Formula  Symmetry  System  Theory  Ionization potential [eV]
orthorhombic CrMgO4Rh  Imma  (010)-oriented surface  ML-r²SCAN+U  4.6
Al5P3Te3  P63  (10-10) surface  ML-r2SCAN meta-GGA  5.5